Machine-learning estimates, not calculations

We ran ML-r2SCAN+rVV10 on I41md TaP(101) on I-42m Cu2ZnSiTe4(001) (remark: this method failed a lab check: work of separation) and found that its work of separation per unit area is 1.27 J m⁻².

When RbLuO2 (10-14) with a MoP (0001) overlayer is calculated with ML-r2SCAN+rVV10 (remark: this method failed a lab check: work of separation), the work of separation per unit area is 1.02 J m⁻².

When Pm-3m ScPd3(110) on Pm-3m SrTl(110) is calculated with ML-r2SCAN+rVV10, the work of separation per unit area is 2.79 J m⁻².

We ran ML-r2SCAN+rVV10 on Cmcm TaB(010) on Im-3m Ta(100) and found that its work of separation per unit area is 7.16 J m⁻².

When CuGaS2 (110) with an As2Te3 (001) overlayer is calculated with ML-r2SCAN+rVV10, the work of separation per unit area is 0.34 J m⁻².

When Pm-3n Nb3Ge(100) on I41md NbAs(001) is calculated with ML-r2SCAN+rVV10, the work of separation per unit area is 4.16 J m⁻².

We ran ML-r2SCAN+rVV10 on TiSe (10-10) with an Ac (111) overlayer and found that its work of separation per unit area is 1.66 J m⁻².

We ran ML-r2SCAN+rVV10 on Sr2Sn (001) with a Tc (10-10) overlayer (remark: this method failed a lab check: work of separation) and found that its work of separation per unit area is 2.04 J m⁻².

When Pm-3m Cu3Au(110) on Fm-3m RbBr(100) is calculated with ML-r2SCAN+rVV10 (remark: this method failed a lab check: work of separation), the work of separation per unit area is 0.44 J m⁻².

We ran ML-r2SCAN+rVV10 on Y5Si3 (0001) with a SrSn2As2 (0001) overlayer and found that its work of separation per unit area is 1.6 J m⁻².

When BaMg2Sb2 (0001) with a CaMg2Bi2 (0001) overlayer is calculated with ML-r2SCAN+rVV10, the work of separation per unit area is 1.27 J m⁻².

We ran ML-r2SCAN+rVV10 on P63/mmc PtSn(10-10) on P63mc ZnO(11-20) (remark: this method failed a lab check: work of separation) and found that its work of separation per unit area is 0.96 J m⁻².

When MoC (10-10) with a TaNi3 (001) overlayer is calculated with ML-r2SCAN+rVV10, the work of separation per unit area is 5 J m⁻².

When SrMoO4 (001) with an AgScO2 (0001) overlayer is calculated with ML-r2SCAN+rVV10, the work of separation per unit area is 0.66 J m⁻².

When BaAgP (0001) with a TmTl (111) overlayer is calculated with ML-r2SCAN+rVV10 (remark: this method failed a lab check: work of separation), the work of separation per unit area is 1.32 J m⁻².

When P63/mmc AuSn(10-11) on C2/m NbAs2(001) is calculated with ML-r2SCAN+rVV10, the work of separation per unit area is 2.03 J m⁻².

We ran ML-r2SCAN+rVV10 on Cu2ZnGeSe4 (001) with a PaIr3 (100) overlayer (remark: this method failed a lab check: work of separation) and found that its work of separation per unit area is 1.86 J m⁻².

We ran ML-r2SCAN+rVV10 on SrGa4 (112) with a Ti2GaN (0001) overlayer and found that its work of separation per unit area is 3.08 J m⁻².

When Ir(001) on V-ended V3Si(111) (A15 structure) is calculated with ML-r2SCAN+rVV10 (remark: this method has passed no lab check, and failed one on pairs that react), the interface separation energy is 6.09 J m⁻².

When PtSe2 (0001) with a LaTe (100) overlayer is calculated with ML-r2SCAN+rVV10, the work of separation per unit area is 1.24 J m⁻².

When Ca2SiO4 (100) with an YPt3 (110) overlayer is calculated with ML-r2SCAN+rVV10 (remark: this method failed a lab check: work of separation), the work of separation per unit area is 1.36 J m⁻².

When NiGe (001) with a HfSi2 (010) overlayer is calculated with ML-r2SCAN+rVV10, the work of separation per unit area is 2.98 J m⁻².

We ran ML-r2SCAN+rVV10 on the Sr (001)–CaO (001) interface (remark: this method failed a lab check: a work of adhesion's change between two substrates) and found that its interface separation energy is 0.35 J m⁻².

We ran ML-r2SCAN+rVV10 on R-3m Y2C(0001) on Pbam Y4C5(010) and found that its work of separation per unit area is 2.72 J m⁻².